Task: estimate the ML model of the study of a defect (r²SCAN, against HSE06's band edges, with one trapped carrier's self-interaction removed) result for barium at the gallium position (Ba_Ga) in cubic La₃Ga₅O₁₂ (lanthanum gallium garnet) (Ia3̄d) (remark: further charges may be stable).
Answer: defect formation energy at mid-gap under the most favorable growth conditions 3.29 eV

Task: estimate the ML-r²SCAN+rVV10 with HSE06 band edges result for K on Ba's site in Ba2CaTe3 (P-3m1) (in the growth that favours it most) (remark: further charges may be stable).
Answer: formation energy (E_F = E_g/2) -0.19 eV